Machine-learning estimates, not calculations

Formula; Space group; Case; Theory; Result
alpha-quartz SiO2; -; nearest-neighbour configuration of N at an interstitial site and N at an interstitial site; estimated HSE06; binding energy at E_F = the conduction band's bottom -0.32 eV
monoclinic HfO2; -; complex of the O interstitial and Mg at a site normally held by Hf at nearest-neighbour separation; ML-estimated HSE06; binding energy with the Fermi level at mid-gap -0.13 eV
corundum (Al2O3); -; first-neighbour pair formed by a single B atom replacing Al and substitutional Se on the O site; surrogate HSE06; fixed-charge binding energy (q = +2) 1.79 eV
wurtzite GaN; -; interstitial Be beside Ge substituting for Ga; estimated HSE06; stabilization energy of the pair in Ge_Ga(+1) + Be_i(+2) → Ge_Ga–Be_i(+3) -1.04 eV
β-Si3N4; -; nearest-neighbor pair of Zn substituting for Si and a B atom occupying a Si site; ML-estimated HSE06; stabilization energy of the pair in B_Si(-1) + Zn_Si(-1) → B_Si–Zn_Si(-2) -0.03 eV
monoclinic ZrO2; -; Ta on Zr's site next to W on Zr's site; ML-estimated HSE06; complex binding energy with E_F at mid-gap -0.18 eV
crystalline InGaZnO4, with Ga and Zn ordered in rows; -; W at a site normally held by In and Ti occupying one In site side by side; ML-estimated HSE06; defect-pair binding energy for Ti_In(+1) + W_In(+1) → Ti_In–W_In(+2) -0.22 eV
zinc-blende GaAs; -; single As vacancy immediately neighbouring the Fe interstitial; estimated HSE06; complex binding energy, v_As(+1) + Fe_i(+1) → v_As–Fe_i(+2) 0.55 eV
3C-SiC; -; nearest-neighbor pair of substitutional Ge on the Si sublattice and F in place of one C atom; ML-predicted HSE06; fixed-charge binding energy (q = +1) 0.46 eV
diamond cubic Si; -; substitutional vanadium paired with substitutional P; ML-estimated HSE; association energy for neutral defects (> 0 is attractive) 1.1 eV
wurtzite ZnO; -; C_O-F_O pair; estimated HSE06; binding energy (positive if they attract) (Fermi level at the conduction band's bottom) 0.63 eV
diamond-cubic Ge; -; Be at an interstitial site paired with a single O interstitial at nearest-neighbour distance; ML-estimated HSE06; binding energy (positive if they attract) (between neutral defects) 0.67 eV
wurtzite AlN; -; substitutional carbon on the aluminum sublattice paired with zirconium on the aluminum site; estimated HSE06; pair binding energy for a Fermi level at the valence band's top -0.17 eV
HfZrO4; Pc; single Mn interstitial in the first coordination shell of the O_i defect, an ordered alloy; ML-HSE06; binding energy associated with Mn_i(+4) + O_i(0) → Mn_i–O_i(+4) 0.45 eV
zircon-type HfSiO4; -; Zn on Hf's site next to Zr on Hf's site; surrogate HSE06; Fermi-level-dependent binding energy at the valence band's top 0.01 eV
C; Fd-3m; B on C's site next to interstitial vanadium (V, which isn't a vacancy); ML-HSE06 hybrid DFT; binding energy (positive if they attract) (between neutral defects) 5.25 eV